Estimates for ideal, clean interfaces

When hexagonal Ti(10-11) deposited on hexagonal Zr(0001) is calculated with ML-estimated r2SCAN+rVV10, the separation work is 3.88 J/m2.
When a Fe(110) coating on ZrO2-terminated BaZrO3(001) (cubic perovskite structure) is calculated with ML-estimated r2SCAN+rVV10 (remark: this method failed a lab check: a work of adhesion's change between two substrates), the ideal work of separation (W_sep) is 1.64 J/m2.